1. Cs4BaNa2I8 (space group P-1): ML-r²SCAN+rVV10 average electron effective mass 0.46 m_e